Predictions of a model fitted to DFT for possibly hypothetical materials (not simulated directly)

Q: What does ML-r2SCAN give for Sc$_5$V$_{28}$Ga$_7$Co$_2$Ge$_8$C$_{14}$ [P-6m2]?
A: The imaginary dielectric function ε$_2$ (interband only) at 1 eV is 37.3.

Task: estimate the ML-r2SCAN result for Ga$_2$CuAu$_3$ [P4mm].
Answer: density of states at the Fermi level with spin-orbit coupling 0.266 per eV per atom